Surrogate-model predictions

compound; method; remark; work of separation [J/m2]
PdTe(10-11) with a Nb4N5(100) overlayer; ML-predicted r²SCAN+rVV10; -; 1.8
As(0001) with a NiGe(101) overlayer; ML-predicted r²SCAN+rVV10; -; 1.2
MgH2(101) with a HfMo2(111) overlayer; ML-predicted r²SCAN+rVV10; this method failed a lab check: work of separation; 2.5
OsAs2(010) with a TaIr3(111) overlayer; ML-predicted r²SCAN+rVV10; this method failed a lab check: work of separation; 3.3
ZrAl3(001) with a ThSe(100) overlayer; ML-predicted r²SCAN+rVV10; -; 2.3
Fm-3m TaC(100) on P42/m PdS(001); ML-predicted r²SCAN+rVV10; this method failed a lab check: work of separation; 1.8
film of Ti(0001) on W2B(101); ML-predicted r²SCAN+rVV10; this method has passed no lab check, and failed one on pairs that react; 5.8
Fm-3m Cu(100) on P4/mmm TiAlN2(001) [rock salt (100)]; ML-predicted r²SCAN+rVV10; -; 2.2
NbGa3(001) with a ZrSi(010) overlayer; ML-predicted r²SCAN+rVV10; -; 4
ScNiSb(110) with a MgSc2S4(110) overlayer; ML-predicted r²SCAN+rVV10; -; 1.6
wurtzite CuI(10-10) with a Fe3Al2Si4(010) overlayer; ML-predicted r²SCAN+rVV10; this method failed a lab check: work of separation; 1.3
Ti9Se2(100) with a Nb(110) overlayer; ML-predicted r²SCAN+rVV10; -; 4